Surrogate-model predictions

wurtzite AlN (space group P63mc), vacancy of Al next to interstitial N by estimated HSE06 hybrid DFT (remark: shallow levels aren't counted) → (+1/0) level relative to the valence band maximum 1.67 eV
monoclinic ZrO₂, Co–O complex (Coᵢ–Oᵢ) by ML-predicted HSE06 hybrid DFT (remark: shallow levels aren't counted) → (0/-1) level relative to the valence band maximum 3.22 eV
alpha-quartz SiO₂, vacancy–H complex (V_Si–Hᵢ) by ML-estimated HSE06 hybrid DFT (remark: shallow levels aren't counted) → (-2/-3) level relative to the valence band maximum 5.36 eV
4H-SiC (space group P6₃mc), Co–Ge complex (Co_Si–Ge_C) by ML-estimated HSE06 hybrid DFT (remark: shallow levels aren't counted) → (0/-1) level relative to the valence band maximum 1.4 eV
HfSiO4 (space group I41/amd), F on O's site next to Sr on Hf's site by estimated HSE06 hybrid DFT (remark: shallow levels aren't counted) → (+2/+1) level relative to the valence band maximum 0.05 eV
theta-Al2O3 (space group C2/m), Ag on Al's site next to C on O's site by ML-predicted HSE06 hybrid DFT (remark: shallow levels aren't counted) → (+2/+1) level relative to the valence band maximum 2.2 eV
diamond cubic Si (space group Fd-3m), Se on Si's site next to interstitial Be by ML-HSE06 hybrid DFT (remark: shallow levels aren't counted) → (+2/+1) level relative to the valence band maximum 0.56 eV
wurtzite GaN, O–Zr complex (O_N–Zr_Ga) by ML-HSE06 hybrid DFT (remark: shallow levels aren't counted) → (+2/0) level relative to the valence band maximum 3.03 eV
monoclinic InGaZnO₄ (space group P2/m), Be–Sc complex (Be_Ga–Sc_Zn), modeled as an ordered alloy by estimated HSE06 hybrid DFT (remark: shallow levels aren't counted) → (+1/0) level relative to the valence band maximum 0.4 eV
monoclinic HfO2 (space group P21/c), As on Hf's site next to Lu on Hf's site by estimated HSE06 hybrid DFT (remark: shallow levels aren't counted) → (0/-2) level relative to the valence band maximum 3.5 eV
monoclinic HfZrO₄ (space group Pc), F–P complex (F_O–P_Zr), modeled as an ordered alloy by ML-HSE06 hybrid DFT (remark: shallow levels aren't counted) → (+2/0) level relative to the valence band maximum 4.19 eV
h-BN (space group P6₃/mmc), Be–Sn complex (Be_B–Sn_B) by surrogate HSE06 hybrid DFT (remark: shallow levels aren't counted) → (0/-2) level relative to the valence band maximum 4.3 eV
zinc-blende InP, Ti–vacancy complex (Ti_In–V_P) by ML-HSE06 hybrid DFT (remark: shallow levels aren't counted) → (+1/0) level relative to the valence band maximum 0.93 eV
diamond (C), S substitutional complexed with a vanadium substitutional by estimated HSE06 hybrid DFT (remark: shallow levels aren't counted) → (+1/0) level relative to the valence band maximum 3.91 eV
rhombohedral LaAlO₃, S–Ti complex (S_O–Ti_Al) by surrogate HSE06 hybrid DFT (remark: shallow levels aren't counted) → (+7/+5) level relative to the valence band maximum 0.38 eV
rutile GeO2 (space group P42/mnm), Ga on Ge's site next to Mn on Ge's site by surrogate HSE06 hybrid DFT (remark: shallow levels aren't counted) → (+1/0) level relative to the valence band maximum 0.76 eV